C17H19NO2S (space group #9) was studied in ML-r2SCAN+rVV10 shifted to the HSE06 gap, where its direct-transition absorption onset at α = 10 × 10⁴ cm⁻¹ equals 4.2 eV.

Within ML-r2SCAN shifted to the HSE06 gap, LuAsO3 (space group R3m) is found to have a direct-transition absorption onset at α = 10 × 10⁴ cm⁻¹ of 5.9 eV.

LiLaPu2N4 (space group Cmcm) was studied in ML-r2SCAN shifted to the HSE06 gap, where its direct-transition absorption onset at α = 10 × 10⁴ cm⁻¹ equals 1.6 eV.

MnPb2O4 (space group #227) was studied in ML-r2SCAN+U shifted to the HSE06 gap, where its direct-transition absorption onset at α = 10 × 10⁴ cm⁻¹ equals 3.0 eV.

Ta4Ni3S2O17 (space group #14) was studied in ML-r2SCAN shifted to the HSE06 gap, where its direct-transition absorption onset at α = 10 × 10⁴ cm⁻¹ equals 4.5 eV.

Within ML-r2SCAN+rVV10 shifted to the HSE06 gap, Pb4CaSe5 (space group #148) is found to have a direct-transition absorption onset at α = 10 × 10⁴ cm⁻¹ of 2.3 eV.

KCs2NpF8 (space group I-4m2) was studied in ML-r2SCAN shifted to the HSE06 gap, where its direct-transition absorption onset at α = 10 × 10⁴ cm⁻¹ equals 6.0 eV.

Within ML-r2SCAN+rVV10 shifted to the HSE06 gap, C10H11Br4GaN2 (space group Cmc21) is found to have a direct-transition absorption onset at α = 10 × 10⁴ cm⁻¹ of 4.3 eV.

FrBa2IO6 (space group #146) was studied in ML-r2SCAN shifted to the HSE06 gap, where its direct-transition absorption onset at α = 10 × 10⁴ cm⁻¹ equals 5.6 eV.

Within ML-r2SCAN shifted to the HSE06 gap, RbCrN2Cl (space group P21/m) is found to have a direct-transition absorption onset at α = 10 × 10⁴ cm⁻¹ of 2.3 eV.

NaV3O6(SeO3)2 (space group C2) was studied in ML-r2SCAN shifted to the HSE06 gap, where its direct-transition absorption onset at α = 10 × 10⁴ cm⁻¹ equals 3.9 eV.

Li2Mo2SeO6 (space group P4mm) was studied in ML-r2SCAN+rVV10 shifted to the HSE06 gap, where its direct-transition absorption onset at α = 10 × 10⁴ cm⁻¹ equals 3.7 eV.

ScAg3GeBi2O8 (space group #36) was studied in ML-r2SCAN shifted to the HSE06 gap, where its direct-transition absorption onset at α = 10 × 10⁴ cm⁻¹ equals 4.0 eV.

Within ML-r2SCAN+rVV10 shifted to the HSE06 gap, Cs2AgTbCl6 (space group #19) is found to have a direct-transition absorption onset at α = 10 × 10⁴ cm⁻¹ of 5.9 eV.

Within ML-r2SCAN+rVV10 shifted to the HSE06 gap, K4Na3BiTe2As2 (space group #5) is found to have a direct-transition absorption onset at α = 10 × 10⁴ cm⁻¹ of 2.3 eV.

C13H16Gd4O2 (space group #2) was studied in ML-r2SCAN+rVV10 shifted to the HSE06 gap, where its direct-transition absorption onset at α = 10 × 10⁴ cm⁻¹ equals 3.9 eV.